Calculated results with some random noise added

The Y_Zr-V_Zr pair [-5] in monoclinic ZrO2 was studied in approximate r2SCAN (remark: The guest and the vacancy have formal charges of one sign, so they may repel, and be kept together only by the definition), where its diffusion barrier (along [0 0 1]) equals 1.55 eV.
Within approximate HSE06, Na_int [+1] in HfO2 (Pca21) (polar orthorhombic) (remark: 2 of the search's elastic bands or relaxations gave no result, which could hide a lower path) is found to have a migration barrier (along [0 0 1]) of 2.47 eV.
The interstitial Sn atom with charge +4 in TiO2 (anatase) was studied in approximate HSE06 (remark: In r2SCAN a form with the displaced host atom further from the guest, or the host further rearranged, lies up to 0.2 eV below the lowest compact form), where its migration enthalpy (in all three dimensions) equals 1.74 eV.
Li_i carrying total charge +1 in SrTiO3 (tetragonal) was studied in approximate r2SCAN, where its kinetic barrier to long-range diffusion (in all three dimensions) equals 0.75 eV.